1. CoNi on amorphous HfO2 with 7 O/nm² between them: ML-r2SCAN (remark: a learned potential made the glass) unrelaxed work of separation 2.66 J/m²
2. Mg3N2 in Ia-3, Mg migration by the interstitial mechanism, charge: 2, path: the easiest: ML-r2SCAN on a learned potential's paths migration barrier 1.53 eV